Estimates from a network trained on simulations.

compound  space group  theory  remark  highest zone-center phonon [cm⁻¹]
hexagonal Ca₈Ti₁₆Zn₃GeO₄₅  P6₃mc  ML-r2SCAN meta-GGA  without LO-TO splitting  828
rhombohedral PbGe₄Te₄Se  R3m  ML-r²SCAN+rVV10  without LO-TO splitting  175
trigonal Rb₆OTe₂  P3̄m1  ML-r2SCAN meta-GGA  without LO-TO splitting  267
monoclinic SrGe₂O₅  C2/c  ML-r2SCAN meta-GGA  without LO-TO splitting  863
rhombohedral Li₄YP₂  R3̄m  ML-r2SCAN meta-GGA  without LO-TO splitting  447
monoclinic Sr₂AmRuO₆  P2₁/c  ML-r2SCAN meta-GGA  without LO-TO splitting  681
CuInHfSe3  Cmcm  ML-r2SCAN meta-GGA  without LO-TO splitting  217
BaHoGaZrO6  F-43m  ML-r²SCANh  without LO-TO splitting  764
rhombohedral Sr₇Mn₆OF₃₀  R3̄  ML-r2SCAN meta-GGA  without LO-TO splitting  638
monoclinic Ba₃Sn₉Te₈S₄  Cm  ML-r²SCAN+rVV10  without LO-TO splitting  276
orthorhombic Na₃H₁₆C₂₃S₃N₇  Pnma  ML-r²SCAN+rVV10  without LO-TO splitting  3428
cubic Zn₇CoSe₈  F4̄3m  ML-r²SCAN+rVV10  without LO-TO splitting  237
CaPtSi2  Cmcm  ML-r2SCAN meta-GGA  without LO-TO splitting  393
monoclinic RbLa₂NbO₆  P2₁/c  ML-HSE06 hybrid DFT  without LO-TO splitting  752
GdRa2(OH)7  C2/c  ML-r2SCAN meta-GGA  without LO-TO splitting  3775
Ba2AsI  I41/amd  ML-HSEsol  without LO-TO splitting  138
orthorhombic Mg₂SiO₄  Fmmm  ML-r2SCAN meta-GGA  without LO-TO splitting  974
trigonal SrGeSeO₆  P312  ML-HSE06 hybrid DFT  without LO-TO splitting  742
tetragonal MgNiCoF₆  P4₂nm  ML-r²SCAN+U  without LO-TO splitting  544
trigonal TlAgSnF₆  P312  ML-r2SCAN meta-GGA  without LO-TO splitting  515
cubic GaTiF₆  Fm3̄m  ML-r²SCAN+U  without LO-TO splitting  663
tetragonal Ba₂HoHf₃RuO₁₂  I4̄2m  ML-r2SCAN meta-GGA  without LO-TO splitting  808
orthorhombic Ba₂Hg(BO₃)₂  Ccce  ML-r²SCAN0  without LO-TO splitting  1406
trigonal CaBiTcO₆  P3̄1c  ML-r2SCAN meta-GGA  without LO-TO splitting  718